Estimates, from a fitted model

# ML-estimated volume per atom [Å³]
AgC2Na6O2PS2: 18.64
LiTmV4O12 (C2/c): 13.00
AgAl3H24N12S6: 10.24
NaPd2O3: 12.09
Br2LaO4RbSe: 22.7
CsFeO2: 18.61
Br6CaCs4: 41.3
H8Mo4O13V2: 8.99